Estimated by a model fitted to DFT

monoclinic Pt₃Si(111̄) covered by titanium disilicide (001) (Fddd) was studied in ML-r2SCAN+rVV10, where its work of separation (WoS) equals 3.89 J/m^2.

Within ML-r2SCAN+rVV10, orthorhombic Ba₂ZnAs₂(010) covered by A15 trichromium silicide (110) (remark: this method failed a lab check: work of separation) is found to have a work of separation (WoS) of 1.73 J/m^2.

cubic rubidium hexachloroplumbate (110) covered by cubic cadmium sulfide (110) was studied in ML-r2SCAN+rVV10, where its work of separation (WoS) equals 0.22 J/m^2.

tetragonal Pt₃Ge(211) covered by B2 TmTl(110) was studied in ML-r2SCAN+rVV10, where its work of separation (WoS) equals 3.45 J/m^2.